Machine-learning estimates, not calculations

formula	symmetry	system	theory	binding energy of the complex (Fermi level at the host's own trapped hole's level, positive = bound) [eV]
monoclinic HfO2	#14	sodium–hydrogen defect pair (Na_Hf–H_i)	estimated HSE	-0.07